A fitted model's guesses for real and hypothetical materials (not calculations)

ML-r2SCAN run on Zr3Sc5NO2 (P4/mbm) finished: theoretical density = 4.90 g/cc
ML-r2SCAN run on KCeIO6 (P312) finished: formation energy with SOC = -1.73 eV/atom
ML-r2SCAN run on La4CoPt (P2_1/m) finished: reflectivity at 450 nm = 51.5 %
ML-r2SCAN run on GdYTeO6 (C2/m) finished: Fröhlich electron-phonon coupling parameter for holes = 5.3